Surrogate-model predictions

## film of AlTi4N3 (0001) [P63/mmc] on AgLaOS (001) [P4/nmm]
surrogate r²SCAN+rVV10 results
remark: this method failed a lab check: work of separation
work of separation (WoS): 2.56 J/m2

## Au (111)–Ga2O3 (0001) (corundum type) interface
surrogate r²SCAN+rVV10 results
remark: this method failed a lab check: a work of adhesion's change between two substrates
interfacial cleavage energy: 0.84 J/m2

## P42/mnm ZnF2(100) on Fm-3m PbS(100)
surrogate r²SCAN+rVV10 results
work of separation (WoS): 0.39 J/m2

## film of Ni3B (010) [Pnma] on Na (110) [Im-3m]
surrogate r²SCAN+rVV10 results
work of separation (WoS): 1.72 J/m2

## P63/mmc Be(0001) on P63/mmc Pt2B(0001)
surrogate r²SCAN+rVV10 results
work of separation (WoS): 4.03 J/m2

## film of MgAu (111) [Pm-3m] on MoO3 (100) [Pnma]
surrogate r²SCAN+rVV10 results
remark: this method failed a lab check: work of separation
work of separation (WoS): 1.73 J/m2

## Ce (001)–scheelite-type HfGeO4 (001) interface
surrogate r²SCAN+rVV10 results
remark: this method failed a lab check: a work of adhesion's change between two substrates
interfacial cleavage energy: 2.89 J/m2

## film of Cu (110) [Fm-3m] on Ca4As2O (001) [I4/mmm]
surrogate r²SCAN+rVV10 results
remark: this method failed a lab check: work of separation
work of separation (WoS): 1.47 J/m2